Neural-network predictions for possibly hypothetical materials (not simulated directly):

melt-quenched amorphous Sn0.48In0.28Zn0.13Ga0.11O1.675 was studied in ML-r2SCAN meta-GGA (remark: a learned potential made the glass), where its static dielectric constant ε0 equals 14.9.
amorphous Zn65Si31N4 oxide was studied in ML-r2SCAN meta-GGA (remark: a learned potential made the glass), where its static dielectric constant ε0 equals 9.3.
Within ML-r2SCAN meta-GGA, melt-quenched amorphous Ge39S29Si32 (remark: a learned potential made the glass) is found to have a static dielectric constant ε0 of 14.6.
Within ML-r2SCAN meta-GGA, melt-quenched amorphous Mg0.61Al0.19Zn0.12Zr0.08O1.175 (remark: a learned potential made the glass) is found to have a static dielectric constant ε0 of 11.3.